Surrogate-model predictions

wurtzite GaN, Hf on the Ga sublattice with a vacancy left by a missing Ga atom as its nearest neighbour by surrogate HSE06 → binding energy (positive if they attract) (Hf_Ga(+1) + v_Ga(-2) → Hf_Ga–v_Ga(-1)) 1.49 eV
β-Ga2O3, complex of a vacancy on the Ga sublattice and interstitial Ni at nearest-neighbour separation by surrogate HSE06 → binding energy (positive if they attract) (v_Ga(-3) + Ni_i(+1) → v_Ga–Ni_i(-2)) 2.85 eV
wurtzite ZnO, Cl atom occupying an O site paired with interstitial Zn by surrogate HSE06 → binding energy (positive if they attract) (Cl_O(+1) + Zn_i(+2) + 2 e⁻ → Cl_O–Zn_i(+1)) -0.62 eV
BN, Pd interstitial, q = +2, zinc-blende by estimated HSE06 → diffusion barrier 2.25 eV
zinc-blende InP, Cl atom occupying a P site next to a P_i interstitial by surrogate HSE06 → pair binding energy (Cl_P(0) + P_i(0) → Cl_P–P_i(0)) 1.51 eV
m-ZrO2, C_i defect and the Ta-on-Zr substitution side by side by surrogate HSE06 → energy released by the reaction Ta_Zr(0) + C_i(-2) + e⁻ → Ta_Zr–C_i(-3) 0.59 eV
HfO2 in Pca21, complex of the P_Hf substitutional defect and Ti at a site normally held by Hf at nearest-neighbour separation by ML-estimated HSE06 → binding energy (positive if they attract) (P_Hf(+1) + Ti_Hf(0) → P_Hf–Ti_Hf(+1)) 0.44 eV
ZrSiO4, Pd on interstitial sites in charge state +3, zircon-type by surrogate r2SCAN → migration barrier 0.85 eV
fluorite CaF2, Al replacing a Ca atom next to a F vacancy by ML-HSE06 (remark: shallow levels aren't counted) → +1/0 charge-state transition energy above the VBM 7.69 eV
2H-tungsten(IV) selenide in P63/mmc, pair made of an interstitial vanadium atom and an interstitial Li atom by ML-HSE06 hybrid DFT (remark: shallow levels aren't counted) → trap level Et − Ev (+3/+2) 0.46 eV
α-Al2O3, complex of Hf substituting for Al and interstitial C by ML-estimated HSE06 → energy released by the reaction Hf_Al(+1) + C_i(-2) → Hf_Al–C_i(-1) 2.52 eV
wurtzite AlN, Ag in interstitial configuration, q = +2 by ML-r2SCAN → diffusion barrier 1.03 eV
4H-SiC, Pd-on-C substitution directly beside B at a site normally held by C by ML-predicted HSE06 (remark: shallow levels aren't counted) → transition level for +1/0 relative to the VBM 1.1 eV
ZnSe, Al interstitial in the 0 charge state, zinc-blende by ML-estimated r2SCAN → migration enthalpy 1.02 eV
diamond cubic Si in Fd-3m, Ge on the Si site paired with Pt in place of one Si atom by surrogate HSE06 → binding energy with the Fermi level at the valence band's top 0.01 eV
α-quartz SiO2, N interstitial immediately neighbouring the Zr-on-Si substitution by ML-HSE06 → binding energy (attraction positive) for Zr_Si(0) + N_i(+2) → Zr_Si–N_i(+2) 0.59 eV